Surrogate-model predictions

GaN, pair made of a carbon dopant on a gallium site and a chlorine interstitial (C$_{\mathrm{Ga}}$–Cl$_{\mathrm{i}}$)
functional: surrogate HSE06 hybrid DFT
binding energy (positive if they attract) (between neutral defects): 3.02 eV

4H-SiC (space group P6$_3$mc), pair made of a fluorine dopant on a carbon site and a fluorine dopant on a carbon site (F$_{\mathrm{C}}$–F$_{\mathrm{C}}$)
functional: ML-estimated HSE06 hybrid DFT
binding energy (positive if they attract) (F_C(0) + F_C(0) → F_C–F_C(0)): 2.36 eV